Estimates from a network trained on simulations for known or invented materials

[ML-DFT-r2SCAN] orthorhombic Se₂CrC₂ (space group #71): plasma frequency = 2.55 eV
[ML-DFT-HSE06] hexagonal FrAs₄O₆Br (space group #191): estimated energy gap = 4.31 eV